Estimates, from a fitted model

Columns: ML-estimated band-gap energy [eV]; ML-estimated bulk modulus [GPa]
KAl4Cu2ClO12: 2.78 69
InCu0.7Ag0.3Te2: 0.92 39.8
VP2S7: 1.48 14.4
MgGeP2: 2.08 71
B0.29In0.71Sb: 0.31 60
KFe2AlO5: 2.17 111
Gd2FeO4: 2.38 136
Nd(AlSe2)3: 2.31 44.5